* Sc2Co2Sn2C (C2/m): ML-HSE06 predicted band gap 0.00 eV
* (103) Cu2BaN2 surface (I4/mmm): an ML model of the study of adsorption in HSE06 (starting from r2SCAN's structures) HSE06 adsorption energy of S -1.14 eV
* LaFe2Co2B (Cmm2), (100) surface: ML-r²SCAN surface formation energy 1.83 J/m^2
* (01-11) Ni26Ca3 surface (P-3m1): ML-r²SCAN work function 3.89 eV
* amorphous lead-tellurium-selenium (30 at.% Pb, 48 at.% Te and 22 at.% Se): ML-r2SCAN with HSE06's shift (remark: a learned potential made the glass; this method failed a lab check) predicted Tauc optical gap 0.79 eV
* amorphous zinc-tellurium-selenium (54 at.% Zn, 32 at.% Te and 14 at.% Se): ML-r²SCAN (remark: a learned potential made the glass) static relative permittivity 15.2
* Mn7LaO12 (Im-3): ML-r2SCAN+U bulk modulus B 195 GPa
* HfAl6Ru3RhAu5 (P4/mmm): ML-r²SCAN bare plasma frequency ω_pl 4.33 eV
* Au (Fm-3m), dilute Zn dopant: ML-r²SCAN dissolution energy from the elemental solute -0.53 eV
* La4Ag2Sn5 (C2/m), (10-1) surface: ML-r²SCAN work function 3.35 eV
* β-Ga2O3–β-Al0.25In0.5Ga1.25O3 heterointerface, coherently strained to (010)-oriented β-Al0.5Ga1.5O3: an ML model of a dielectric-dependent hybrid+SOC (remark: this method failed a lab check) valence band offset ΔE_v (positive if lower in the second layer) -0.20 eV
* ScP/InGaAs2(001) interface: ML-r2SCAN with HSE06 band edges (remark: this method failed a lab check) n-type Schottky barrier -0.03 eV